Machine-learning estimates, not calculations

{"compound": "monoclinic HfO2", "space_group": "P21/c", "system": "B on Hf's site next to C on O's site", "method": "ML-estimated HSE", "association energy for neutral defects (> 0 is attractive) [eV]": 4.86}